Rough figures, taken from calculations and perturbed at random.

The approximate HSE06 with spin–orbit coupling value of the hole barrier from the first layer into the second for the interface of AlGaAs (Al content 43.75%) with In0.25Ga0.75As0.3125P0.6875, coherently strained to (001)-oriented GaAs is -0.2 eV.
Within approximate HSE06 with spin–orbit coupling, the hole barrier from the first layer into the second for the interface of AlSb with In0.6875Al0.3125As0.75Sb0.25, coherently strained to (001)-oriented GaSb comes to 0.25 eV.
The predicted hole barrier from the first layer into the second for the interface of SrHfO3 with CaHfO3, coherently strained to (001)-oriented SrHfO3, using approximate dielectric-dependent hybrid with spin–orbit coupling, is about -0.1 eV.
Approximate dielectric-dependent hybrid with spin–orbit coupling puts the hole barrier from the first layer into the second for the interface of Sr0.5Ca0.5TiO3 with KNbO3, coherently strained to (001)-oriented YScO3 at about 0.2 eV.
